Rough figures, taken from calculations and perturbed at random

Al2O3 [R-3c], Au migration by the interstitial mechanism, corundum, charge +1 | approximate r2SCAN | migration barrier (in all three dimensions): 1.26 eV
BN [P63/mmc], Ge_i in charge state +2, hexagonal | approximate r2SCAN | energy barrier for diffusion (excluding formation) (within the (0 0 1) plane): 0.96 eV
zinc-blende ZnTe, interstitial Ag, q = +1 | approximate r2SCAN | long-range migration barrier (in all three dimensions): 0.28 eV
La2O3 [P-3m1], In interstitial with charge +3, hexagonal | approximate r2SCAN (remark: The lowest form's or the saddle's largest moves, in the smaller cell and then in HSE06, add up to over 0.8 Å, so HSE06's value is less sure) | migration barrier (within the (0 0 1) plane): 1.33 eV
GaP [F-43m], Ru(i)(+2), zinc-blende | approximate r2SCAN (remark: At the highest saddle the closed shell isn't the lowest electronic state; If the spin changes on the way, to 2 unpaired electrons, the barrier in r2SCAN in the smaller cell could be as low as 1.57 eV) | migration barrier (in all three dimensions): 1.72 eV
NiSi2 [Fm-3m], niobium hopping via vacancies, fluorite-type, on Ni's site, paired with a vacancy of Ni | approximate r2SCAN (remark: The r2SCAN search in 96 sites also met a path whose top is at only about 2.6 eV) | migration barrier (in all three dimensions): 3.09 eV
TiO2, Mo atom at an interstitial site, q = +4, anatase | approximate r2SCAN (remark: If the spin changes on the way, to 2 unpaired electrons, the barrier in r2SCAN could be as low as 1.45 eV; If the spin changes on the way, to 2 unpaired electrons, the barrier in HSE06 could be as low as 1.45 eV) | activation energy for migration (in all three dimensions): 1.85 eV
ZnS [F-43m], Si migration by the interstitial mechanism, zinc-blende, charge 0 | approximate r2SCAN (remark: At the highest saddle the closed shell isn't the lowest electronic state) | migration barrier (in all three dimensions): 1.03 eV
AlAs [F-43m], Ru migration by the interstitial mechanism, zinc-blende, charge 0, unpaired electrons: 2 | approximate r2SCAN | diffusion barrier (in all three dimensions): 1.83 eV
AlN, mobile interstitial P, q = -1, wurtzite | approximate r2SCAN | energy barrier for diffusion (excluding formation) (in all three dimensions): 1.39 eV
SnO2, vacancy-assisted La on Sn sites (with V_Sn) with charge -5, rutile | approximate r2SCAN (remark: The guest and the vacancy have formal charges of one sign, so they may repel, and be kept together only by the definition) | migration enthalpy (along [0 0 1]): 3.33 eV
BeO [P63mc], Au_int in the -1 charge state, wurtzite | approximate r2SCAN (remark: In r2SCAN a form with the displaced host atom further from the guest, or the host further rearranged, lies up to 0.3 eV below the lowest compact form) | diffusion barrier (within the (0 0 1) plane): 1.62 eV
litharge-type SnO, interstitially diffusing Ge [0] | approximate HSE06 | migration barrier (within the (0 0 1) plane): 0.82 eV
α-quartz SiO2, interstitial Cr atom [0], unpaired electrons: 4 | approximate r2SCAN | hopping barrier for long-range diffusion (along [0 0 1]): 0.91 eV
Y2O3 [Ia-3], +1 state of interstitial Ru, bixbyite, unpaired electrons: 1 | approximate HSE06 (remark: If the spin changes on the way, to 3 unpaired electrons, the barrier in r2SCAN could be as low as 2.10 eV; If the spin changes on the way, to 3 unpaired electrons, the barrier in HSE06 could be as low as 2.14 eV) | migration barrier (in all three dimensions): 2.45 eV
Hf0.5Zr0.5O2 in hafnia's polar orthorhombic form, with Hf and Zr in alternate (001) planes, interstitial Pd in the +2 charge state | approximate HSE06 | activation energy for migration (along [1 0 0]): 2.8 eV
ZnSe [F-43m], N migration by the interstitial mechanism, zinc-blende, charge 0, unpaired electrons: 1 | approximate r2SCAN | migration barrier (in all three dimensions): 1.71 eV
SiC [P63mc], migration of interstitial N, 4H, charge 0, unpaired electrons: 1 | approximate r2SCAN | migration energy (within the (0 0 1) plane): 2.43 eV
CaF2 [Fm-3m], Ar on interstitial sites, q = 0, fluorite-type | approximate r2SCAN | diffusion barrier (in all three dimensions): 0.99 eV
monoclinic ZrO2, N interstitial in charge state +3 | approximate r2SCAN | migration enthalpy (within the (1 0 0) plane): 2.28 eV
ZnO [P63mc], interstitial Ca diffusion, wurtzite, charge +2 | approximate r2SCAN (remark: In r2SCAN a form with the displaced host atom further from the guest, or the host further rearranged, lies up to 0.3 eV below the lowest compact form) | long-range migration barrier (within the (0 0 1) plane): 0.49 eV
GaAs [F-43m], interstitial B atom with charge +1, zinc-blende | approximate HSE06 | migration barrier (in all three dimensions): 1.51 eV